Estimates, from a fitted model

# ML-estimated thermal conductivity [W/(m K)]; ML-estimated bulk modulus [GPa]; ML-estimated formation enthalpy [eV/atom]; ML-estimated melting point [K]; ML-estimated average volume per atom [Å^3]
KAg3O2 (potassium silver oxide): 1.02, 38.8, -0.54, 912, 19.2
Ag9BiO6 (silver bismuth oxide): 0.68, 71, -0.35, 1001, 16.2
Ru3Sb4Zr3: 3.87, 143, -0.68, 1937, 19.5
LiAl2AgGe3Se7: 0.70, 34.7, -0.64, 937, 24
K3BiGe2O7: 1.18, 46.9, -1.87, 1211, 17.0
YLuAg2Cl8 (yttrium lutetium silver chloride): 0.56, 29.1, -1.94, 807, 26
trigonal Ag3Bi2I6Cl3 (P-3m1): 0.219, 18.7, -0.52, 637, 33
Mg2Ge0.88C0.12: 4.49, 58, -0.31, 1356, 21
Ce0.7Ho0.3: 7.8, 23.4, -0.07, 980, 34
triclinic Tm4P2O11 (P-1): 3.40, 150, -3.60, 2077, 11.7
Al2Cr6Cu3Te12S3: 1.18, 52, -0.49, 1150, 24
Ba5Al2Sb6 (barium aluminum antimonide): 0.92, 33.4, -1.00, 1395, 37
CaSn3F8 (calcium tin fluoride): 1.00, 23.0, -2.79, 702, 16.9
CrFeSb (chromium iron antimonide): 5.00, 103, -0.08, 1343, 16.0
cubic ScNiP0.3Sb0.7 (F-43m): 5.9, 114, -1.04, 1709, 17.4
Li0.92Ag0.08AlSe2 (lithium silver aluminum selenide): 2.40, 41.5, -1.24, 1218, 23